Machine-learning estimates, not calculations

monoclinic Ga2O3, Y atom occupying a Ga lattice site neighboring a Li atom occupying a Ga lattice site | surrogate HSE06 | complex binding energy ((Li_Ga–Y_Ga)⁺¹ formed from Li_Ga⁺¹ + Y_Ga⁰, > 0 is attractive): 0.52 eV
α-quartz SiO2 (space group P3221), Ge on Si's site next to interstitial N | ML-estimated HSE06 | complex binding energy ((Ge_Si–N_i)⁺² formed from Ge_Si⁰ + N_i⁺², > 0 is attractive): 0.15 eV
diamond-cubic Ge (space group Fd-3m, No. 227), Bi-vacancy complex | surrogate HSE06 | complex binding energy ((Bi_Ge–Va_Ge)⁰ formed from Bi_Ge⁺¹ + Va_Ge⁻¹, > 0 is attractive): 1.33 eV
bixbyite Y2O3, Be interstitial neighboring a Ga atom occupying an Y lattice site | ML-estimated HSE06 | complex binding energy (neutral defects, > 0 is attractive): 1.23 eV
wurtzite GaN, antisite N on the Ga sublattice neighboring a Cl atom occupying a N lattice site | ML-HSE06 | complex binding energy ((Cl_N–N_Ga)⁺³ formed from Cl_N⁺² + N_Ga⁺¹, > 0 is attractive): 0.04 eV
diamond cubic Si, Cr interstitial neighboring substitutional Se | ML-estimated HSE06 | complex binding energy (neutral defects, > 0 is attractive): 0.98 eV
C-type Sc2O3, Cu interstitial neighboring a Ti atom occupying a Sc lattice site | ML-estimated HSE06 | complex binding energy (Fermi level at the conduction band minimum, > 0 is attractive): 0.27 eV
rutile SnO2 (space group P42/mnm), Ag on Sn's site next to Se on O's site | ML-estimated HSE06 | complex binding energy ((Ag_Sn–Se_O)⁻³ formed from Ag_Sn⁻³ + Se_O⁰, > 0 is attractive): 0.66 eV
m-ZrO2, Zn atom occupying a Zr lattice site neighboring a K atom occupying a Zr lattice site | ML-HSE06 | complex binding energy ((K_Zr–Zn_Zr)⁺¹ formed from K_Zr⁺¹ + Zn_Zr⁰, > 0 is attractive): 1.65 eV
theta-Al2O3 (space group C2/m, No. 12), F interstitial neighboring a Se atom occupying an O lattice site | ML-HSE06 | complex binding energy (Fermi level in the middle of the gap, > 0 is attractive): 0.37 eV
cubic diamond (C), Na interstitial neighboring substitutional Mg | ML-estimated HSE06 | complex binding energy (Fermi level at the valence band maximum, > 0 is attractive): 0.82 eV
monoclinic HfO2 (space group P21/c), vacancy of Hf next to interstitial Ni | ML-HSE06 | complex binding energy ((Va_Hf–Ni_i)⁺² formed from Va_Hf⁰ + Ni_i⁺², > 0 is attractive): 2.57 eV
fluorite CaF2, Si atom occupying a Ca lattice site neighboring a Cl atom occupying a F lattice site | estimated HSE06 | complex binding energy ((Cl_F–Si_Ca)⁻² formed from Cl_F⁰ + Si_Ca⁻², > 0 is attractive): 1.34 eV
rutile TiO2, Re atom occupying a Ti lattice site neighboring an Ag atom occupying a Ti lattice site | ML-predicted HSE06 | complex binding energy (Fermi level in the middle of the gap, > 0 is attractive): 0.8 eV
HfZrO4 (space group Pc), F on O's site next to Si on Hf's site, an ordered alloy | ML-estimated HSE06 | complex binding energy ((F_O–Si_Hf)⁻¹ formed from F_O⁺¹ + Si_Hf⁻², > 0 is attractive): 0.69 eV
rocksalt MgO, C interstitial neighboring a vacant O site | ML-HSE06 | complex binding energy (neutral defects, > 0 is attractive): 2.47 eV